Formula & Space group & Method & Unscreened plasma energy of free electrons [eV] \\
\hline
YEr3Ni2 & Pmc21 & ML-r²SCAN & 2.37 \\
AlZn₃Mg₄La₂ & P4̄m2, No. 115 & ML-r²SCAN & 4.15 \\
BiZnFe₂ & F4̄3m, No. 216 & ML-r²SCAN & 4.13 \\
Sn₅InPt₃ & Imm2, No. 44 & ML-r²SCAN & 4.88 \\
Pb₄Pd₇NbMg₄Sr₂ & P4/nmm, No. 129 & ML-r²SCAN & 3.45 \\
ZrTiAgN & Cmcm & ML-r²SCAN & 2.91 \\
Co₂MnSi₂ & P3̄m1, No. 164 & ML-r²SCAN & 4.41 \\
Rh₆CoBe₂HoC₄ & P4/mmm, No. 123 & ML-r²SCAN & 3.28 \\
NiBaBN & P4/nmm, No. 129 & ML-r²SCAN & 1.71 \\
Rh₃Sn₆Ag₁₂Ba₅ & P3̄m1, No. 164 & ML-r²SCAN & 3.05 \\
YIrSi4Ga & P4/mmm & ML-r²SCAN & 4.08 \\
AlAu₄Pd₅ & Cmmm, No. 65 & ML-r²SCAN & 5.26 \\
Mn₁₅Ag₂Sc₂ & R3̄m, No. 166 & ML-r²SCAN & 1.59 \\
PdTiZrN & Cmcm, No. 63 & ML-r²SCAN & 3.60 \\
BaPdCuGa & R3m & ML-r²SCAN & 5.25 \\
Rh₃Cr₂ & I4/mmm, No. 139 & ML-r²SCAN & 4.65 \\
Ga₆ScY₂ & P6/mmm, No. 191 & ML-r²SCAN & 4.60 \\
CaAgAu₄ & P2₁/m, No. 11 & ML-r²SCAN & 5.40 \\
BiRaY₄Se₂ & P2/m, No. 10 & ML-r2SCAN+rVV10 & 2.70 \\
Cu₂TiP & Fm3̄m, No. 225 & ML-r²SCAN & 4.23 \\
Rh₆Ni₁₄Al₃Mn & P1, No. 1 & ML-r²SCAN & 3.28 \\
Ag4InBi & Cmcm & ML-r²SCAN & 5.46 \\
RhLa₂B₁₀ & Pbam, No. 55 & ML-r²SCAN & 3.07 \\
InTi2Ru3 & P4/mmm & ML-r²SCAN & 4.38 \\
Chevrel-phase Mo₃Te₄ & - & ML-r²SCAN & 1.12 \\
Y7Ir2Bi2 & Imm2 & ML-r²SCAN & 1.57 \\
GaPd₃Ca₂Si₄ & P4̄m2, No. 115 & ML-r²SCAN & 5.23 \\
ZnLa₄ & I4/m, No. 87 & ML-r²SCAN & 3.49 \\
Hf3Ga2SnRu3Pt3 & I-4m2 & ML-r²SCAN & 1.96 \\
Mg8Sc8TiZn7Bi8 & P4mm & ML-r²SCAN & 2.35 \\
ordered In₀.₁Ga₀.₄Al₀.₅ & Pmmm, No. 47 & ML-r²SCAN & 10.27 \\
In₂MgPt₈ & C2/m, No. 12 & ML-r²SCAN & 3.66 \\